Estimates, from a fitted model

Columns: ML-estimated formation enthalpy [eV/atom]; ML-estimated Debye temperature [K]; ML-estimated microhardness [HV]; ML-estimated volume per atom [Å³]
Ni3Re8O31, -1.58 270 445 15.7
AlH3N2, -0.64 550 377 9.7
Pt3Sn2Er2O13, -1.91 400 1031 12.0
Ni2SnB, -0.24 330 641 12.0
YEr2PH2O6, -3.01 390 696 11.9
ErBrO, -3.28 230 277 20
Pb0.76Sn0.24S, -0.50 200 73 26
Cs2MgOCl2, -2.30 180 139 27